## Fe3Si on GaN(000-1)
ML-r²SCAN with HSE06 band edges results
remark: this method failed a lab check
electron injection barrier: 0.50 eV

## amorphous Si63Hf37 oxide
ML-r²SCAN results
remark: a learned potential made the glass
static dielectric constant: 7.18

## CHB (space group P-1), temperature: 300
ML-r²SCAN+rVV10 results
directionally averaged lattice thermal conductivity κl at 300 K for a monoisotopic composition (Peierls–Boltzmann equation, r2SCAN): 42 W/m·K

## NaDyNiWO6 (space group P21, monoclinic)
ML-r²SCAN+U and HSE06 results
high-frequency dielectric constant: 4.28

## AsBO3 (space group R-3m, rhombohedral)
ML-HSE06, on the structure from r²SCAN+U results
high-frequency dielectric constant: 2.94

## TbBrClF (space group Fdd2, orthorhombic)
ML-r²SCAN results
incompressibility: 31.7 GPa

## Mg3TiI8 (space group P63mc, hexagonal)
ML-DD-r²SCANH with spin-orbit coupling results
predicted bandgap energy: 3.24 eV

## BaV2O6 (barium metavanadate) (space group Pnma, orthorhombic), (001) surface plane, from the bulk band edges
ML-r²SCAN results
ionization energy: 7.15 eV

## ZnSe1−xTex (x = 0.0625)/Al0.625Ga0.375As0.6875P0.3125 on GaAs(001)
ML-HSE06 with spin–orbit coupling results
remark: this method failed a lab check
ΔEv (ZnSe0.9375Te0.0625 relative to Al0.625Ga0.375As0.6875P0.3125): -0.38 eV

## CaSc5Ta26C29(11-1) surface (space group C2, monoclinic)
an ML model of the study of adsorption in HSE06+D4 (starting from r²SCAN+rVV10's structures) results
S adsorption energy (HSE06+D4): -2.20 eV

## amorphous C0.68Si0.32 (2.924 g/cm3)
ML-r²SCAN+rVV10 results
remark: a learned potential made the glass
formation energy E_f: 0.47 eV/atom

## monoclinic HfSe3(001)/eulytine-type Bi4Ge3O12(100) interface
ML-r²SCAN+rVV10 results
remark: this method failed a lab check
interfacial work of separation: 0.23 J m⁻²